Estimated by a model fitted to DFT

## vanadium(100)/LaRu2(100) interface
estimated r2SCAN+rVV10 results
W_sep: 4.61 J/m^2

## dimolybdenum nitride (001)/rubidium calcium fluoride (100) interface
estimated r2SCAN+rVV10 results
remark: this method failed a lab check: work of separation
W_sep: 1.4 J/m^2